Values estimated by a neural network for materials that may not exist:

## PbAuYSe3 (P21/m)
ML-HSE results
estimated bandgap: 1.06 eV

## DyRhSn (P63mc)
ML-HSE results
remark: 4f levels left out
estimated bandgap: 0.00 eV

## Lu3ScO6 (P21/c)
ML-HSE results
estimated bandgap: 6.22 eV

## Na2Li3Ge10N15 (P212121)
ML-DD-RSH-CAM with spin-orbit coupling results
estimated bandgap: 4.60 eV

## Cu7HfSiMo3O20 (P1)
ML-HSE results
estimated bandgap: 3.45 eV

## CuTaO3 (C2)
ML-HSE results
estimated bandgap: 2.83 eV

## H26PbC22I6N10 (P-1)
ML-HSE results
estimated bandgap: 2.23 eV

## Ti2SnO6 (I4/mmm)
ML-HSE results
estimated bandgap: 2.97 eV

## Si10H10AgBF4N4S (P21212)
ML-HSE results
estimated bandgap: 3.46 eV

## Cs2TlYBr6 (P21/c)
ML-HSE results
estimated bandgap: 4.62 eV

## Zr7SnSeN4 (P-6m2)
ML-HSE results
estimated bandgap: 0.00 eV

## BaCaLaBiS6 (P-4n2)
ML-HSE results
estimated bandgap: 1.41 eV

## Sr2MnWO6 (P21/c)
ML-HSE results
estimated bandgap: 3.04 eV

## LiPd2Ga (I4/mmm)
ML-HSE results
estimated bandgap: 0.00 eV

## C28H26N2O4Si (C2)
ML-HSE results
estimated bandgap: 3.81 eV

## Be15VS16 (R3m)
ML-HSE results
estimated bandgap: 2.24 eV